Predictions of a model fitted to DFT for known or invented materials (not first-principles results)

| Compound | Symmetry | Functional | Result |
|---|---|---|---|
| Li9Ac5B10H6O30 | C2 | ML-r²SCANh | clamped-ion dielectric permittivity ε(∞) 2.90 |
| Na6Li4Ag5P5Se20 | I-42m | ML-r2SCAN meta-GGA | clamped-ion dielectric permittivity ε(∞) 5.40 |
| AgYO2 | P21/m | ML-HSE06 hybrid DFT | clamped-ion dielectric permittivity ε(∞) 4.24 |
| Ba3ScIrO6 | P-1 | ML-HSE06, on the structure from r²SCAN | ion-clamped dielectric constant from the HSE06 hybrid functional 4.45 |